Q: What does ML-DFT-r2SCAN give for Hf9Cr4Fe (space group P63/mmc)?
A: The √⟨v_F²⟩ is 1.43 ×10⁵ m/s.

Task: estimate the ML-r2SCAN shifted to the HSE06 gap result for rhombohedral K₂Sr(TeO₃)₂ (space group R-3m).
Answer: absorption coefficient at 589 nm from direct transitions 0.0 per μm

Task: estimate the ML-r2SCAN with spin–orbit coupling result for triclinic Se₁₅H₁₄Cl₂N₂O₂ (space group P-1).
Answer: magnitude of the conduction-band spin splitting 0.0 meV

Task: estimate the ML-DFT-r2SCAN result for rhombohedral Mg₃Mn₂GeO₆ (space group R-3m).
Answer: estimated ∂Eg/∂(ln V) -0.86 eV

Task: estimate the ML-r2SCAN shifted to the HSE06 gap result for rhombohedral SrSc₂PdO₆ (space group R3).
Answer: real part of the refractive index for E ∥ c at 589 nm 2.32

Task: estimate the ML-DFT-r2SCAN result for La2TiAu (space group P4/mmm).
Answer: imaginary part of the interband dielectric function at 5 eV 6.07

Task: estimate the ML-r2SCAN+rVV10 result for amorphous tantalum zinc gallium oxide (Zn/(Ta+Zn+Ga) = 0.4, Ga/(Ta+Zn+Ga) = 0.07) (remark: a learned potential made the glass).
Answer: bond length (mean) 1.972 angstrom

Q: What does ML-r2SCAN+U give for cubic Ba₄MnRu₃O₁₂ (space group Im-3m) (remark: probably metallic, and in good metals electrons carry most of the heat)?
A: The κL,min is 1.32 W/m-K.

Q: What does ML-r2SCAN+U give for tetragonal Rb₂MoOBr₅ (space group I4mm)?
A: The hole eff. mass (c direction) is 2.79 mₑ.

Task: estimate the ML-DFT-r2SCAN result for triclinic RbAs₂F₇ (space group P1).
Answer: Debye temperature TD 174 K

Task: estimate the ML-DFT-HSE06 result for monoclinic SrNiGe₂O₆ (space group C2/c).
Answer: sub-bandgap reflectance 0.088

Task: estimate the ML-r2SCAN+rVV10 result for Sr6ReCl10 (space group P1).
Answer: spacing between the uppermost valence band and the next one of like spin 0.250 eV

Task: estimate the ML-r2SCAN+rVV10 shifted to the HSE06 gap result for Hg3Mo8Se16 (space group R-3m).
Answer: optical absorption edge at 1 μm⁻¹ (direct transitions only) 1.23 eV

Task: estimate the ML-DFT-r2SCAN result for tetragonal ZrCrCo₃Pd (space group P4/mmm).
Answer: 550 nm reflectance 59.1 %

Q: What does ML-HSE06 with spin–orbit coupling give for the ZnₓCd₁₋ₓSe (x = 0.875)/ZnₓCd₁₋ₓSe (x = 0.5) heterojunction on Zn₀.₁₂₅Cd₀.₈₇₅Se(001)?
A: The estimated Eg(second layer) is 1.58 eV.

Task: estimate the ML-DFT-r2SCAN result for Ti2Ir9Zn (space group P4/mmm).
Answer: Young's modulus E 392 GPa